## C6H4SiN5 in P-1, No. 2
ML-r2SCAN+SOC results
r²SCAN bandgap including SOC: 2.49 eV